All results below come from a machine-learned surrogate that estimates what the named method would give; none is a calculation or measurement. Some random noise has been added.

The ML-estimated HSE functional places the pairing energy for neutral defects (energy cost of separating the pair) for Nb on Hf's site next to interstitial Au in HfSiO4 (I41/amd) at 3.75 eV.
For a Ru dopant on a Ge site paired with the W interstitial in quartz-type germanium dioxide, the binding energy E<sub>b</sub> (positive if bound) for neutral pair from neutral constituents expected from ML-estimated HSE is about 6.3 eV.
We consider the 1NN complex of P occupying one W site with the W vacancy in single-layer WSe2, for which the ML-estimated HSE neutral-state binding energy is 1.0 eV.
For the E_bind for neutral pair from neutral constituents (energy released on pairing) for a nearest-neighbor Ni_Al–Cd_Al pair in alpha-aluminum oxide (R-3c), the ML-estimated HSE value is about 0.94 eV.
